* TiSi2(111) (Fddd)/antifluorite Mg2Si(111) interface: ML-r2SCAN+rVV10 with HSE06 band edges (remark: this method failed a lab check) electron barrier height 0.14 eV
* amorphous nickel-tantalum-copper-nitrogen (54 at.% Ni, 20 at.% Ta, 18 at.% Cu and 8 at.% N): ML-DFT-r2SCAN (remark: a learned potential made the glass) mass density (ρ) 11.22 g/cc